ML estimates (not first-principles results)

With ML-r2SCAN meta-GGA, we obtain for TlTaSe3 in P1 a bulk modulus of 23.1 GPa.
Calculations on Ta2Nb4AuIn in Pmma with ML-r2SCAN meta-GGA yield a formation energy of -0.08 eV per atom.
With ML-r2SCAN meta-GGA, we obtain for ScAuPb in F-43m a hole mass of 0.40 m_e.
With ML-r2SCAN+rVV10, we obtain for Ba5Ca5Sb10As4 in C2/m a formation energy of -1.05 eV per atom.
With ML-r2SCAN with HSE06 band edges, we obtain for HfSi2 on GaN(10-10) (remark: this method failed a lab check) an electron barrier of 0.61 eV.
Calculations on amorphous In78As22 oxide with ML-r2SCAN+rVV10 (remark: a learned potential made the glass) yield a formation energy of -1.78 eV/atom.
With ML-r2SCAN+rVV10, we obtain for the (011) surface plane of Ti4InAg6Mo2Au4 in Pmmm a surface energy of 1.70 J/m².
Calculations on Cr3Si deposited on AlGaAs2 (110) with ML-r2SCAN meta-GGA yield an interface energy of 2.14 J/m².
Calculations on a Cr-site vacancy in Cr17O21Se3 in P1 (under the most favorable growth conditions for the defect) with ML-r2SCAN with HSE06 band edges (remark: further charges may be stable) yield a formation energy with Fermi level in mid gap of 1.44 eV.
Calculations on the junction between KNbO3 and SrZr0.5Ti0.5O3, strained to AgNb0.75Sb0.25O3 (001) with an ML model of a dielectric-dependent hybrid + SOC (remark: this method failed a lab check) yield a hole barrier from the first layer into the second of 0.18 eV.
Calculations on a neutral O-site vacancy in CaTeO4 in P21/c (at the O-rich extreme) with ML-r2SCAN meta-GGA yield a formation energy of 2.05 eV.
Calculations on a Nb-on-Si substitution in orthorhombic BaSi2O5 with ML-HSE06 hybrid DFT (remark: further charges may be stable) yield a transition level above valence band (+1/0) of 4.19 eV.
Calculations on NaInO2 in R-3m (temperature: 300) with ML-r2SCAN meta-GGA yield a mean lattice thermal conductivity with one isotope of each element at 300 K by the Boltzmann equation in r2SCAN of 11.2 W/(m K).
Calculations on the (11-1) surface of GaPO4 in C2/m with ML-r2SCAN+U yield an ionization potential of 8.20 eV.
With ML-r2SCAN+rVV10, we obtain for K6Ba6SrZnO20 in P21/c a bulk modulus of 61 GPa.
Calculations on Cd2SnSe4 in Pnma with ML-r2SCAN+rVV10 yield a mean electron effective mass of 0.154 electron masses.
Calculations on Pb2(SeO4)F2 in C2/c (temperature: 300) with ML-r2SCAN meta-GGA yield a mean lattice thermal conductivity with one isotope of each element at 300 K by the Boltzmann equation in r2SCAN of 0.81 W/(m K).
Calculations on a neutral Ga-site vacancy in In3GaAs4 in P-43m (at the Ga-rich extreme) with ML-r2SCAN+rVV10 yield a formation energy of 3.65 eV.
Calculations on Ti3SiC2 deposited on InGaAs2 (001) with ML-r2SCAN meta-GGA yield an interface energy of -0.86 J/m².
With ML-r2SCAN+rVV10 with HSE06 band edges, we obtain for an orthorhombic NiFe2O4 (100) [spinel (110)]/cubic CaTe (100) heterostructure a valence offset (film less substrate) of -1.36 eV.
Calculations on Tl7NaNb8Te16F16 in P1 with ML-r2SCANh yield an electronic permittivity of 6.82.
Calculations on cubic AlAs (110)/SnSe (100) (Pnma), lattice match 2 with ML-r2SCAN+rVV10 (remark: this method failed a lab check) yield a work of separation of 0.38 J/m².
With ML-DFT (PBEsol), we obtain for the (001) surface plane of Sr9Zr6Zn5Ga3Sn2 in P4/mmm a work function of 2.58 eV.
With ML-r2SCAN meta-GGA, we obtain for largely disordered Ni3Zr in contact with ZrO2 (remark: a learned potential made the glass) a unrelaxed work of separation of 3.69 J/m².